Output of a DFT surrogate for possibly hypothetical materials (not first-principles results)

| Formula | Symmetry | System | Functional | Remark | Result |
|---|---|---|---|---|---|
| In(101) on LaOBr(001) (matlockite structure) | - | - | ML-r2SCAN+rVV10 with HSE06 band edges | - | electron barrier height 1.23 eV |
| Pm-3m LiTl(100) on Fd-3m C(110), fit 3 | - | - | ML-r2SCAN+rVV10 with HSE06 band edges | this method failed a lab check | electron barrier height 4.18 eV |
| Sr2Pd12Ga7 | P-6 | Vac_Ga^{0} center, Ga-rich growth conditions | ML-r2SCAN meta-GGA | - | formation energy 1.78 eV |
| monoclinic TaSe3(001) on a cubic Rb2SnCl6(111) substrate | - | - | ML-r2SCAN+rVV10 | this method failed a lab check | interfacial work of separation 0.24 J/m² |
| AlN(10-10) contacted by Ti2In5 | - | - | ML-r2SCAN with HSE06 band edges | this method failed a lab check | electron barrier height 2.34 eV |
| cubic Gd2O3(110)/cubic Ca2Ta2O7(110) | - | - | ML-r2SCAN+rVV10 with HSE06 band edges | 4f levels left out | band offset VBM(Gd2O3) − VBM(Ca2Ta2O7) -1.06 eV |
| Sr2FeAl4Ge2 | I4/mmm | - | ML-r2SCAN meta-GGA | - | formation energy -0.40 eV per atom |
| HgZn2AsI3 | Pmm2 | - | ML-r2SCAN meta-GGA | - | clamped-ion permittivity ε_∞ computed with the r2SCAN functional 5.98 |